Approximate values: calculated results with some random noise added.

For BAs(001) contacted by OsB$_{2}$ (remark: this method failed its lab check), we find the approximate r²SCAN with HSE06 band edges n-type barrier height to be 1.4 eV.
For a system consisting of Si-site B at the junction of amorphous Ti$_{0.50}$Si$_{0.50}$ with Si (sample no. 7, layer 1, site no. 3, local environment: 4 Ti, 2 Si), the approximate r²SCAN (VASP, unrelaxed, k points: 2) change in electron Schottky barrier height is 0.10 eV.
This section concerns Te replacing Ge or Si at the interface between Ge and the Si(001) substrate (1.69·10¹⁴ at./cm²), whose segregation energy relative to bulk silicon in approximate r²SCAN is about 0.03 eV.
Question: For a N–Cl defect pair (N$_{O}$–Cl$_{O}$) in alpha-Al$_{2}$O$_{3}$ (R-3c), what is the binding energy of the complex for neutral defects (isolated defects minus complex) in approximate HSE06? Answer: about 5.6 eV.
Note that the approximate r²SCAN upper-bound estimate of the (0 0 1) in-plane migration energy barrier for the Al–vacancy pair moving on the Ga sublattice in β-Ga$_{2}$O$_{3}$ (3- charge state) (remark: r2SCAN's barrier changed by -0.31 eV from the smaller supercell to the larger, so it may not be converged in the cell's size) is about 2.7 eV.
The table lists the approximate PBE0 double acceptor level (1−/2−) above E$_{v}$ for a vacancy–Be defect pair (v$_{Al}$–Be$_{Al}$) in AlN (remark: Be_Al–v_Al can rearrange into a lower defect) as 2.7 eV.
If you need the donor level (1+/0) below E$_{c}$ for a Ge–C defect pair (Ge$_{Al}$–C$_{N}$) in AlN, approximate HSE06 gives 5.1 eV.
Approximate HSE06 puts the ΔE (substituting for N in GaN atomic layer 2, relative to the main interface site) for As_N at the AlN/GaN(0001) interface (2.85·10¹⁴ at./cm²) at about 0.05 eV.
At the approximate HSE06 level, the binding energy of the complex for neutral defects (isolated defects minus complex) for a S–Mg defect pair (S$_{N}$–Mg$_{Al}$) in AlN is 5.1 eV.
With exchange and correlation described by approximate HSE06, the E$_{mig}$ for 3D diffusion for the Bi–vacancy pair moving on the C sublattice in diamond-cubic C (1- charge state) (remark: r2SCAN's barrier changed by -0.99 eV from the smaller supercell to the larger, so it may not be converged in the cell's size) is 10.7 eV.
With approximate r²SCAN+rVV10, the ideal work of separation for P21/m ZrSe3(001) on Pm-3m LaAlO3(110) is 0.24 J/m².
The entry for Zn migration by the vacancy mechanism in Mo (Im-3m, bcc, on Mo's site, paired with a vacancy of Mo) records the approximate r²SCAN solute-vacancy binding energy (positive = attractive) as about 0.16 eV.
